Estimates from a network trained on simulations (not calculations):

Calculations on B20Cr3Th5V2 (#8) with ML-r2SCAN meta-GGA yield a degree of transport spin polarisation of -8 %.